These calculated values have been blurred a little, so none is exact

approximate HSE06 run on β-Si3N4, Ti at a site normally held by Si and the C-on-N substitution on neighbouring sites finished: 0/-1 thermodynamic level (from VBM) = 1.62 eV
approximate HSE06 run on α-Al2O3 (R-3c), O_i interstitial beside substitutional Ge on the Al sublattice finished: ε(-1/-3) above the valence band maximum = 6.11 eV
approximate HSE06 run on Hf0.5Zr0.5O2 in hafnia's polar orthorhombic form, with Hf and Zr in alternate (001) planes, 1NN complex of La on the Zr sublattice with one N atom in place of a host O atom (remark: the host may rearrange around La_Zr–N_O(+6); La_Zr–N_O(+6) may not be converged; La_Zr–N_O(+4) has rearranged away from the named sites; La_Zr–N_O(+4) may not be converged) finished: (+6/+4) level measured from the valence band maximum = 0.98 eV
approximate HSE06 run on bixbyite Y2O3, nearest-neighbor pair of a Hf atom occupying an Y site and a Ca atom occupying an Y site (remark: at or just beyond a band edge in HSE06) finished: thermodynamic charge transition level (-1/-2) from the valence band = 5.81 eV
approximate HSE06 run on 4H-SiC, substitutional S on the C site as a nearest neighbour of substitutional Mg on the Si site finished: transition level above valence band (+1/0) = 0.1 eV
approximate HSE06 run on monoclinic HfO2, Ta_Hf substitutional defect with C occupying one O site as its nearest neighbour finished: transition level above valence band (+3/+2) = 2.77 eV
approximate HSE06 run on 2H-WSe2 (P63/mmc), Cl_Se-V_W pair finished: thermodynamic -1/-2 level above the valence band = 0.85 eV
approximate HSE06 run on zinc-blende GaP, single Cd atom replacing Ga and Mg on the Ga sublattice side by side finished: transition level above valence band (0/-1) = 0.04 eV
approximate HSE06 run on bixbyite Sc2O3, nearest-neighbour pair of a single Zr atom replacing Sc and the Mg-on-Sc substitution finished: E(0/-2) − E_VBM = 5.09 eV
approximate HSE06 run on wurtzite GaN (P63mc), Ge occupying one Ga site paired with a single F atom replacing N at nearest-neighbour distance finished: transition level above valence band (+3/+1) = 1.77 eV
approximate HSE06 run on Si-I, Bi in place of one Si atom paired with Sb replacing a Si atom finished: +1/0 ionization level above the VBM = 0.39 eV
approximate HSE06 run on monoclinic ZrO2, interstitial O atom paired with a single H interstitial at nearest-neighbour distance finished: location of ε(-1/-3) above the valence band edge = 4.2 eV
approximate HSE06 run on β-Ga2O3, Hf on Ga's site next to a vacancy of Ga (remark: Hf_Ga–v_Ga can rearrange into a lower defect) finished: transition level above valence band (0/-2) = 1.44 eV
approximate HSE06 run on bixbyite In2O3 (Ia-3), N on O's site next to a vacancy of O (remark: the host may rearrange around N_O–v_O(+4)) finished: ε(+4/+1) referenced to the valence band edge = 1.03 eV
approximate HSE06 run on rutile TiO2, nearest-neighbour configuration of substitutional Ga on the Ti site and the H interstitial (remark: sensitive to the host's soft mode) finished: transition level above valence band (0/-1) = 3.4 eV
approximate HSE06 run on alpha-quartz SiO2 (P3221), B_Si substitution paired with substitutional germanium on the silicon sublattice finished: position of the +1/0 level above the VBM = 0.64 eV